Estimates, from a fitted model

Each compound, then its ML-estimated volume per atom [Å³]
LaFeRu2: 17.6
Sc4.8NiTe2Cr1.2: 21
Sr3La2Bi4O12: 17.0
Ni2Hg2SF6: 14.1
KAs2O5: 14.2
Zr6H8AuN3: 10.3
Ba2Sc2NiPtO8: 13.2
SnS2C2O8F2: 14.5